Estimates for ideal, clean interfaces

P4/nmm LaOF(001) on P-3m1 SrZn2As2(10-11); surrogate r2SCAN+rVV10; work of separation 0.9 J/m²